Estimated by a model fitted to DFT

1. wurtzite GaN (P63mc), Cd on Ga's site next to Y on Ga's site: surrogate HSE06 (remark: shallow levels aren't counted) transition level below conduction band (0/-1) 2.7 eV
2. InGaZnO4 (P2/m), As on In's site next to Ge on In's site, an ordered alloy: ML-predicted HSE06 binding energy (positive if they attract) (As_In(0) + Ge_In(+1) → As_In–Ge_In(+1)) 0.09 eV
3. 4H-SiC, arsenic atom occupying a carbon lattice site adjacent to a nitrogen interstitial defect: surrogate HSE06 (remark: shallow levels aren't counted) transition level above valence band (+1/0) 1.18 eV
4. α-Al2O3 (R-3c, #167), lutetium atom occupying an aluminum lattice site adjacent to a tin atom occupying an aluminum lattice site: ML-predicted HSE06 binding energy (positive if they attract) (Lu_Al(0) + Sn_Al(-1) + e⁻ → Lu_Al–Sn_Al(-2)) 0.46 eV
5. O1 Zn1, fluorine atom occupying an oxygen lattice site adjacent to a niobium atom occupying a zinc lattice site: ML-predicted HSE06 (remark: shallow levels aren't counted) transition level above valence band (+3/+2) 1.51 eV
6. beta-Si3N4, tin atom occupying a silicon lattice site adjacent to a hydrogen interstitial defect: estimated HSE06 (remark: shallow levels aren't counted) transition level above valence band (-1/-3) 5.14 eV
7. m-HfO2, iron atom occupying a hafnium lattice site adjacent to a strontium atom occupying a hafnium lattice site: surrogate HSE06 binding energy (positive if they attract) (between neutral defects) 0.97 eV
8. 2H-WSe2 (P63/mmc), Ga on W's site next to Re on W's site: ML-predicted HSE06 (remark: shallow levels aren't counted) transition level above valence band (0/-1) 0.18 eV
9. Mo1 S2 (P6_3/mmc, #194), P_i diffusion, bulk 2H, 1+ charge state: surrogate r2SCAN migration barrier 0.82 eV
10. Ga1 Sb1, calcium–vacancy pair moving on the gallium sublattice, 2+ charge state: ML-predicted r2SCAN migration barrier 1.79 eV
11. cassiterite (SnO2), antimony atom occupying a tin lattice site adjacent to a silicon atom occupying a tin lattice site: estimated HSE06 binding energy (positive if they attract) (between neutral defects) 0.11 eV
12. monoclinic ZrO2 (P21/c), Se on O's site next to Si on Zr's site: ML-predicted HSE06 binding energy (positive if they attract) (Se_O(+4) + Si_Zr(+1) + h⁺ → Se_O–Si_Zr(+6)) 1.76 eV